- CoZn2Sc2La (P-3m1, #164): ML-r2SCAN meta-GGA energy of formation -0.26 eV per atom